- SrAl₄O₇(110) contacted by ZrB₂(0001): ML-r2SCAN+rVV10 with HSE06 band edges (remark: this method failed a lab check) Ec − EF at the interface 1.06 eV